Ba3Yb2(PS4)4? ML-estimated band gap is 2.78 electron-volts.
Key facts about Mn2SSeO7
• ML-estimated band gap: 4.5 eV
The ML-estimated bandgap of BaLi$_3$MnN$_3$ is 0.63 electron-volts at ambient temperature.
> what's the room-temperature ML-estimated fundamental gap of LuV$_2$SbO$_8$ (space group I4$_1$/amd)?
2.2 electron-volts